Properties predicted by machine learning for materials that may not exist.

Task: estimate the ML-r²SCAN result for crystalline TaVN₂ deposited on ZrO₂, with 4.5 interfacial O atoms per nm² (remark: a learned potential made the glass).
Answer: unrelaxed work of separation 4.34 J/m²

Q: What does ML-r²SCAN give for orthorhombic Ga₂Ni₃Ge (Immm, no. 71)?
A: The estimated band gap is 0.00 eV.

Q: What does ML-HSE06 + SOC give for the interface of In₀.₁₂₅Ga₀.₈₇₅Sb with GaSb, (001) orientation, at the in-plane lattice constant of InP (remark: this method failed a lab check)?
A: The hole barrier from the first layer into the second is 0.06 eV.

Task: estimate the ML-r²SCAN result for monoclinic Hf₄O₅H₆ (P2₁/m, no. 11).
Answer: shear modulus 102 GPa

Q: What does ML-r²SCAN+rVV10 give for monoclinic In₂Na₂Te₃ (C2/m, no. 12)?
A: The mean lattice thermal conductivity with one isotope of each element at 300 K by the Boltzmann equation in r2SCAN is 0.98 W/(m K).

Q: What does ML-r²SCAN give for monoclinic Li₄P₁₈ (P2₁/c, no. 14)?
A: The mean electron effective mass is 1.05 m_e.

Q: What does ML-r²SCAN with hybrid band edges give for a MoS₂ monolayer channel with a Ti₀.₆Nb₀.₄O₂.₂ dielectric (remark: a learned potential made the glass; this method failed a lab check)?
A: The electron barrier is 0.44 eV.

Task: estimate the ML-r²SCAN+rVV10 result for tetragonal AcMg₄AsTe₄ (0 0 1) (I4/m, no. 87).
Answer: ionization energy 4.99 eV

Q: What does ML-r²SCAN+rVV10 give for orthorhombic GaZn₅CsS₇ (Pmn2₁, no. 31)?
A: The hole mass is 1.35 m_e.

Task: estimate the ML-r²SCAN+rVV10 with HSE06 band edges result for the F4̄3m CdTe(111)B/Pna2₁ ZnSiN₂(010) heterointerface.
Answer: valence offset (film less substrate) 1.36 eV

Task: estimate the ML-r²SCAN+rVV10 with HSE06 band edges result for P4/nmm LaSF(101) on F-43m AlAs(100), fit 2.
Answer: valence offset (film less substrate) -1.86 eV

Task: estimate the ML-r²SCAN+rVV10 result for monoclinic ErHSe (4 0 1̄) (C2/m, no. 12) (remark: 4f levels left out).
Answer: ionization energy 5.54 eV

Task: estimate the ML-r²SCAN+rVV10 result for the (110) surface of PtH2S4O14 (P21/c) (from the bulk band edges).
Answer: ionization energy 7.57 eV

Q: What does ML-r²SCAN give for monoclinic MgSrB₂O₅ (Pc, no. 7)?
A: The estimated band gap is 5.26 eV.

Task: estimate the ML-r²SCAN+rVV10 result for C12F6O4Mo4 (Ibam).
Answer: mean electron effective mass 3.1 m_e

Q: What does ML-r²SCAN+D3 give for amorphous As₂₈Ge₂₆Ga₁₅Te₂₅S₆ (remark: a learned potential made the glass)?
A: The estimated gap without tail states is 1.23 eV.